Surrogate-model predictions for possibly hypothetical materials (not calculations).

Calculations on a film of a-Al<sub>2</sub>Zn<sub>2</sub>O<sub>5</sub> on SiGe<sub>3</sub> with ML-r²SCAN with hybrid band edges (remark: a learned potential made the glass; this method failed a lab check) yield a conduction band discontinuity (Al<sub>2</sub>Zn<sub>2</sub>O<sub>5</sub> relative to SiGe<sub>3</sub>) of 1.04 eV.
Calculations on La<sub>3</sub>AuGeS<sub>7</sub>(11-20) (No. 173) (from the bulk band edges) with ML-HSE06 yield an IP of 4.96 eV.
Calculations on MnBi<sub>3</sub>SbPd<sub>19</sub>(01-12) (No. 166) with ML-r2SCAN yield an E<sub>surf</sub> of 1.31 J/m².
Calculations on Rb<sub>3</sub>BaSn<sub>4</sub>(110) (No. 59) (from the bulk band edges) with ML-HSE06 yield an IP of 2.21 eV.
Calculations on a film of a-SbO<sub>1.52</sub>N<sub>0.65</sub> on Ge with ML-r²SCAN with hybrid band edges (remark: a learned potential made the glass; this method failed a lab check) yield a conduction band discontinuity (Sb<sub>1</sub>O<sub>1.52</sub>N<sub>0.65</sub> relative to Ge) of 1.29 eV.
Calculations on amorphous Si<sub>33</sub>B<sub>3.6</sub>Sr<sub>3.6</sub>O<sub>29.3</sub>N<sub>30.5</sub> with ML-r²SCAN with HSE06's shift (remark: a learned potential made the glass; this method failed a lab check) yield an estimated Tauc gap of 5.00 eV.
With ML-HSE06, we obtain for a substitutional Sr impurity at the In site in indium phosphide (InP) (No. 216) (remark: further charges may be stable) an ε(1+/0) − E<sub>v</sub> of 0.09 eV.
Calculations on Sc<sub>21</sub>Zr<sub>6</sub>N<sub>26</sub> (No. 166) with ML-r2SCAN yield a bulk modulus B<sub>0</sub> of 220 GPa.
Calculations on the SrHfO<sub>3</sub>/Ba<sub>0.5</sub>Pb<sub>0.5</sub>TiO<sub>3</sub> heterojunction, strained to BaZr<sub>0.5</sub>Ti<sub>0.5</sub>O<sub>3</sub> (001) with an ML model of a dielectric-dependent hybrid+SOC (remark: this method failed a lab check) yield a valence band discontinuity ΔE<sub>v</sub> (positive if higher in SrHfO<sub>3</sub>) of -1.26 eV.
With ML-r2SCAN, we obtain for Rb<sub>2</sub>Cu<sub>3</sub>Ga<sub>5</sub> (No. 160) an estimated bandgap of 0.00 eV.
Calculations on V<sub>3</sub>F<sub>10</sub> (No. 51) with ML-r²SCAN+U yield a bulk modulus B<sub>0</sub> of 46.0 GPa.
With ML-r2SCAN, we obtain for MgGa<sub>2</sub> on a β-Ga<sub>2</sub>O<sub>3</sub>(001) substrate an areal energy density of the interface of -0.33 J/m².
Calculations on Ca<sub>8</sub>HgGe<sub>15</sub>O<sub>40</sub> (No. 6) with ML-r²SCANh yield an estimated bandgap of 2.20 eV.
Calculations on Zr<sub>2</sub>Pd on an InGaP<sub>2</sub>(110) substrate with ML-r2SCAN yield an areal energy density of the interface of -0.80 J/m².
With ML-r2SCAN, we obtain for SrCu<sub>5</sub>P<sub>3</sub> (No. 63) a bulk modulus B<sub>0</sub> of 108 GPa.
With ML-r²SCAN with HSE06's shift, we obtain for amorphous Ge<sub>20.3</sub>Si<sub>8.3</sub>Hf<sub>4.7</sub>O<sub>66.7</sub> (remark: a learned potential made the glass; this method failed a lab check) an estimated Tauc gap of 5.24 eV.
With ML-r2SCAN, we obtain for samarium oxide (Sm<sub>2</sub>O<sub>3</sub>) (No. 186) a m<sub>h</sub> of 2.67 m₀.
With ML-r²SCAN+rVV10, we obtain for Rb2LiGaP2 (Ibam) a m<sub>h</sub> of 1.08 m₀.
With ML-r2SCAN, we obtain for HgCd2Te3 (P3m1) a conduction-band effective mass of 0.056 m₀.
Calculations on dilute-limit Y incorporation in face-centered cubic platinum with ML-r2SCAN yield a solution energy referenced to the solute's elemental chemical potential of -3.85 eV.
Calculations on the (310) surface of Fe3Sn (Pm-3n) with ML-RPBE yield a DFT-RPBE adsorption energy E<sub>ads</sub> of N of -0.43 eV.
With ML-r²SCAN+rVV10 with HSE06 band edges, we obtain for Ibam Ba2ZnAs2(010) on I-42d CuGaSe2(101) a valence band discontinuity ΔE<sub>v</sub> (positive if higher in Ba<sub>2</sub>ZnAs<sub>2</sub>) of 0.68 eV.
Calculations on tetragonal Pt<sub>3</sub>Ge(112)/hexagonal Sc<sub>5</sub>Si<sub>3</sub>(0001) with ML-r²SCAN+rVV10 (remark: this method failed a lab check) yield a separation work of 4.59 J/m².
Calculations on Sb on Te's site in RhGeTe (Pbca) (in the growth that favours it most) with ML-r²SCAN with HSE06 band edges (remark: further charges may be stable) yield a formation energy ΔE<sub>f</sub> with the Fermi level at the center of the bandgap of 0.46 eV.